Output of a DFT surrogate for materials that may not exist.

Compound; Space group; System; Functional; Remark; Result
non-crystalline 75ZrO2–17.5Y2O3–7.5La2O3 (mol%); -; -; ML-r2SCAN+rVV10; a learned potential made the glass; formation energy -3.8 eV/atom
BiSb3O6(PO4)2; C2/m; -; ML-r2SCAN+rVV10; -; estimated bandgap energy 3.2 eV
amorphous Sb29Ag5Se35Te31; -; -; ML-r2SCAN+rVV10; a learned potential made the glass; Young's modulus E 21 GPa
junction between β-Al0.75In0.25GaO3 and β-Al0.75Ga1.25O3 on β-Al0.5Ga1.5O3(001); -; -; an ML model of a dielectric-dependent hybrid + spin-orbit coupling; this method failed a lab check; conduction band offset of the second layer with respect to the first layer 0.2 eV
Zr; P63/mmc; single ruthenium impurity atom; ML-r²SCAN; -; dissolution energy from the elemental solute 0.4 eV
ZrTi2O6; P42/mnm; -; ML-HSE06; without LO-TO splitting; top zone-centre optical mode 830 cm-1
Co3Rh2O2; C2/m; -; ML-r²SCAN; -; bulk modulus K 187 GPa
Sr4In2Te2Se5; P4/mbm; La at the Sr position (La_Sr); an ML model of the study of a defect (r2SCAN+rVV10, against HSE06's band edges, with one trapped carrier's self-interaction removed); further charges may be stable; defect formation energy E_f (EF at midgap, most favorable chemical potentials) 0.2 eV